Estimated by a model fitted to DFT

Formula & Space group & System & Theory & Remark & Result \\
\hline
β-Si3N4 & P6_3/m & iron–hafnium complex (Fe_Si–Hf_Si) & ML-HSE06 hybrid DFT & shallow levels aren't counted & ε(0/-) − Ev 1.26 eV \\
WSe2 & P63/mmc & Mo migration by the interstitial mechanism, bulk 2H, charge 0 & estimated HSE06 hybrid DFT & - & migration barrier 1.55 eV \\
AlN & - & calcium–lithium complex (Ca_Al–Li_i) & ML-estimated HSE06 hybrid DFT & shallow levels aren't counted & ε(2+/+) − Ev 0.04 eV \\
zinc-blende SiGe & F-43m & Al on Si's site next to Ga on Si's site, an ordered alloy & ML-HSE06 hybrid DFT & - & binding energy (positive = bound) for EF at midgap -0.31 eV \\
SiC & F-43m & diffusion of the O_Si-V_Si complex, 3C, 2+ charge state & ML-r2SCAN meta-GGA & - & migration barrier 5.86 eV \\
TiO2 & I4_1/amd & diffusion of the Y_Ti-V_Ti complex, anatase, 5- charge state & surrogate HSE06 hybrid DFT & - & migration barrier 2.3 eV \\
ZrO2 & P4_2/nmc & nitrogen hopping between interstitial positions, tetragonal, 1- charge state & ML-estimated r2SCAN meta-GGA & - & migration barrier 1.14 eV \\
corundum (Al2O3) & - & calcium–fluorine complex (Ca_Al–F_O) & ML-HSE06 hybrid DFT & - & binding energy (positive = bound) for Ca_Al⁻ + F_O⁺ -> (Ca_Al-F_O)⁰ 0.96 eV \\
zinc-blende GaSb & F-43m & Zr on Ga's site next to interstitial Cl & surrogate HSE06 hybrid DFT & - & binding energy (positive = bound) for Zr_Ga⁺ + Cl_i⁻ -> (Zr_Ga-Cl_i)⁰ 0.54 eV \\
molybdenite (MoS2) & P6_3/mmc & gallium–scandium complex (Ga_Mo–Sc_Mo) & ML-estimated HSE06 hybrid DFT & - & binding energy (positive = bound) for Ga_Mo⁻ + Sc_Mo⁻ -> (Ga_Mo-Sc_Mo)²⁻ 0.04 eV \\
TiN & - & diffusion of the Al_N-V_N complex & ML-r2SCAN meta-GGA & - & migration barrier 3.81 eV \\
monoclinic HfO2 & - & rhenium–lithium complex (Re_Hf–Li_i) & surrogate HSE06 hybrid DFT & - & binding energy (positive = bound) for neutral pair from neutral constituents 1.15 eV \\